Estimates, from a fitted model

Columns: ML-estimated volume per atom [Å³]; ML-estimated fusion temperature [K]; ML-estimated heat conductivity [W/mK]; ML-estimated formation enthalpy [eV/atom]; ML-estimated Debye temperature [K]
Gd0.08La3.92IrCd 30 1098 0.65 -0.47 160
Ca2TiSnGe2O10 (P-1) 12.5 1557 1.93 -2.61 460
Ni9Pb6Se5O30 13.1 1320 2.12 -1.14 330
TbMnAgAs2 20 1405 1.88 -0.73 250
Ni2H12Ge5Br3N 14.7 507 1.30 -0.22 210
Sr0.96Ca0.04Rh2 19.1 1614 18.9 -0.28 240
Pb2SBr2 30 816 0.469 -0.77 140
FeSiPd 13.1 1349 6.2 -0.44 350
FeBH5 7.6 590 4.49 -0.04 450
KAsS2 (P21/c) 28 692 1.52 -0.73 190
Pr2.8Nd0.2TlN 25 1611 13.4 -0.89 240
CsGeVS5 27 1003 0.90 -0.92 200
Li0.99ZrZn0.2O1.8 11.2 1817 7.5 -2.73 520
F3C6S4N3Cl 16.3 412 2.02 -0.16 200
K2PbBr6 34 700 0.478 -1.28 120
FeMo2H4AsO8 10.3 992 2.52 -1.47 420
Sc3Al2F15 14.3 1520 7.7 -4.10 540
CsBiBAs2HS9 24 770 0.62 -0.44 190
La2Os3Si2 19.9 2014 4.67 -0.60 240
Ta9H4Cl3IO 15.5 1383 6.4 -0.70 230
TiGe3 16.4 1213 29.2 -0.34 420
Na4Sn2SiC4O16 11.7 1129 1.85 -1.98 440
AgAs7HfTe7K 29 862 0.50 -0.32 180
PrYGe2 24 1904 13.2 -0.95 310
SrSnAu2 24 1255 20.1 -0.62 160
Na3BiO3 15.9 1008 1.79 -1.56 280
H6P4C3S3 (P-1) 15.2 404 3.34 0.03 220
MgV 17.5 1351 30.7 0.12 410
GeH7In2I3N2 20 544 0.93 -0.37 160
Cs2Eu2Y2S5O18 15.2 1214 2.75 -2.49 310
Mn2FeSbS6 21 1095 1.59 -0.61 280
TmAl3Co (Pm-3m) 16.7 1490 18.6 -0.54 410